ML estimates for known or invented materials (not simulated directly):

We ran ML-r²SCAN on tetragonal Ba₂Co₂OS₂F₂ (space group I4/mmm) (absolute temperature 300 K) and found that its isotopically pure lattice thermal conductivity is 3.4 W/(m K).

We ran ML-r²SCAN with hybrid band edges on amorphous Nb2Zr2O9 on InGaAs2 (remark: a learned potential made the glass; this method failed a lab check) and found that its electron barrier is 1.73 eV.

We ran ML-r²SCAN on Al in dilute solid solution in hexagonal Zr (space group P6₃/mmc) and found that its heat of solution from its element is -0.83 eV.

When monoclinic Sr₃Au₂Ge₂ (space group C2/m) is calculated with ML-r²SCAN, the phonon-limited resistivity at 300 K is 64 μΩ cm.